Neither calculated nor measured, every value below is a machine-learned model's estimate of what the named method would find. Some random noise has been added.

For a pair made of a Zn dopant on a Cu site and vanadium at an interstitial site in cuprite (cuprous oxide), the association energy (positive if bound) for neutral defects expected from surrogate hybrid DFT (HSE06) is 0.62 eV.
Surrogate hybrid DFT (HSE06) predicts the binding energy (positive if they attract) (between neutral defects) for a substitutional O atom next to interstitial Ta in Ge to be 3.1 eV.
The table lists the surrogate DFT (r2SCAN) dopant segregation energy for the Be-on-Si substitution at the buried interface of Ir₂Si (Co2Si type)-covered SiGe (100) (remark: an idealized interface) as -1.55 eV.
In this work, the binding energy (positive if they attract) (between neutral defects) for the Se-Hf pair (Se<sub>O</sub>–Hf<sub>i</sub>) in rutile germanium oxide (P4<sub>2</sub>/mnm) at the surrogate hybrid DFT (HSE06) level is about -0.5 eV.
The solute segregation energy (energy with the dopant at its preferred interface site less that with it in the semiconductor) for an interstitial Mn atom in the interfacial region of amorphous ZrO₁.₇₁N₀.₁₉/SiGe₃ (001) (remark: an idealized interface; a learned potential made the glass), according to surrogate DFT (r2SCAN), is -1.1 eV.
The value we adopt for the surrogate DFT (r2SCAN) relaxed work of separation (impurity left on the energetically preferred surface) of the Cu (111)-on-HfO₂ (111) (baddeleyite structure) interface carrying H at a coverage of 2/3 ML (remark: not checked against measurements) is 0.2 J/m^2.
Density functional theory with surrogate DFT (r2SCAN) puts the minimum segregation energy (interface minus semiconductor interior, at the most favourable site) for Te on the Si sublattice at an interface site in the Sn/Si (100) stack (remark: an idealized interface) at -1.78 eV.
Result for an overlayer of Rh (111) on LiTaO₃ (10-10) (lithium niobate type) with 4.3e14 Zr atoms per square centimetre at the buried interface (remark: this method failed a lab check: a work of adhesion's change between two substrates), surrogate r2SCAN+rVV10 level, relaxed work of separation (impurity left on the energetically preferred surface): 2.7 J/m^2.
For the F–Au complex (F_{O}–Au_{i}) in anatase TiO2 (#141), the binding energy (positive if they attract) (between neutral defects) at the surrogate hybrid DFT (HSE06) level of theory is 1.44 eV.
In the surrogate hybrid DFT (HSE06) description of the copper-titanium pair (Cuᵢ–Tiᵢ) in zinc-blende AlAs (F-43m), the E_bind (neutral defects, isolated defects minus complex) is 0.73 eV.
The entry for a F–Ag defect pair (F_Si–Ag_Si) in silicon (Si) records the surrogate hybrid DFT (HSE06) binding energy (positive if they attract) (between neutral defects) as 2.3 eV.
Next is a pair made of Ag on a lattice site and Na on a lattice site in diamond cubic silicon, where surrogate hybrid DFT (HSE06) puts the pairing energy (energy released on pairing) for neutral pair from neutral constituents at 1.89 eV.
Surrogate hybrid DFT (HSE06) puts the total cluster binding energy for a vacancy whose nearest neighbours include one As and one Se in diamond cubic Si (remark: all defects neutral) at 4.7 eV.
Note on the Al-on-Ge substitution at the interface between Ir₂Si and Ge (110) (remark: an idealized interface): dopant segregation energy (positive if the dopant prefers the semiconductor interior to every interface site) with surrogate DFT (r2SCAN) is -0.5 eV.
Evaluating the relaxed separation work (lower of the values for leaving the impurity on the film or on the substrate) for a film of Pb (111) on Ti-terminated Ti₂AlC (0001) (211 MAX type) with 9.7 S atoms per square nanometre at the interface (remark: this method has passed no lab check, and failed one on pairs that react) with surrogate r2SCAN+rVV10 gives 0.89 J/m^2.
